Output of a DFT surrogate for materials that may not exist (not simulated directly):

1. Zr6W5Au (Cmmm): ML-DFT (r2SCAN) estimated energy gap including spin-orbit interaction 0.00 eV
2. cubic OPdSn (P213): ML-hybrid DFT (HSE06) estimated energy gap including spin-orbit interaction 0.19 eV
3. Cr6AgAu (P4/mmm): ML-DFT (r2SCAN) estimated energy gap including spin-orbit interaction 0.00 eV
4. Y3Pt3Sb4 (R3m): ML-hybrid DFT (HSE06) estimated energy gap including spin-orbit interaction 0.04 eV